Crystal & Symmetry & System & Method & Remark & Ionization energy [eV] \\
\hline
orthorhombic SrLaAgSe$_2$S & Pnma & (101) face & ML-DFT (r2SCAN) & - & 5.21 \\
AuPN2 & I-42d & (102) surface & ML-DFT (PBEsol) & - & 5.35 \\
monoclinic Cs$_2$LiBiO$_3$ & P2$_1$/m & (100) face & ML-DFT (r2SCAN) & - & 3.50 \\
tetragonal ZnGa$_2$Te$_4$ & I$\bar{4}$2m & (103) face & ML-r2SCAN+rVV10 & - & 5.42 \\
monoclinic EuSbTe$_2$Cl & C2/m & (40$\bar{1}$) face & ML-DFT (r2SCAN) & - & 4.01 \\
GaGe2As & P-421m & (001) surface & ML-r2SCAN+rVV10 & - & 4.88 \\
tetragonal SiO$_2$ & P4$_2$/mnm & (211) face & ML-DFT (r2SCAN) & - & 8.12 \\
monoclinic Ba$_2$DyTl$_3$Ag$_2$Te$_6$ & C2 & (40$\bar{1}$) face & ML-DFT (r2SCAN) & 4f levels left out & 4.57 \\
tetragonal SrHfS$_5$N$_8$ & P4/nmm & (001) face & ML-DFT (r2SCAN) & - & 5.41 \\
rhombohedral Gd$_7$Tl$_7$W$_2$S$_{19}$ & R$\bar{3}$m & (0001) face & ML-r2SCAN+rVV10 & - & 4.46 \\
orthorhombic RbNb$_3$Se$_2$O$_{14}$ & Imm2 & (100) face & ML-DFT (r2SCAN) & - & 7.33 \\
tetragonal Bi$_2$BaO$_4$ & P4$_2$/mbc & (110) face & ML-DFT (r2SCAN) & - & 4.80 \\
orthorhombic Ag$_3$AsS$_4$ & Pmn2$_1$ & (010) face & ML-DFT (r2SCAN) & - & 5.72 \\
triclinic Cs$_2$Ni$_5$Co$_2$O$_6$(AsO$_4$)$_2$ & P$\bar{1}$ & (001) face & ML-r2SCAN+U+rVV10 & - & 2.85 \\
Sr2InPaO6 & P21/c & (001) surface & ML-DFT (r2SCAN) & - & 4.61 \\
cubic Mn$_4$Al$_2$Pt$_2$S$_{12}$O$_3$ & F$\bar{4}$3m & (331) face & ML-DFT (r2SCAN) & - & 5.89 \\
Li2MgSiS4 & Pmn21 & (010) surface & ML-DFT (r2SCAN) & - & 6.10 \\
CaGa2I6 & Cmmm & (061) surface & ML-r2SCAN+rVV10 & - & 6.36 \\
monoclinic Zn$_3$In$_2$Te$_6$ & C2 & (21$\bar{1}$) face & ML-r2SCAN+rVV10 & - & 5.39 \\
orthorhombic Ra$_3$Zr$_2$O$_7$ & Cmcm & (100) face & ML-DFT (r2SCAN) & - & 3.73 \\
cubic Ca$_3$ZnTe$_4$ & P$\bar{4}$3m & (100) face & ML-r2SCAN+rVV10 & - & 5.52 \\
tetragonal CsCuWTe$_4$ & I$\bar{4}$ & (100) face & ML-r2SCAN+rVV10 & - & 4.85 \\
tetragonal Cu$_4$WO$_5$ & P4/nmm & (112) face & ML-DFT (r2SCAN) & - & 4.97 \\
orthorhombic Sr$_3$MoN$_4$ & Pmn2$_1$ & (010) face & ML-DFT (r2SCAN) & - & 2.44 \\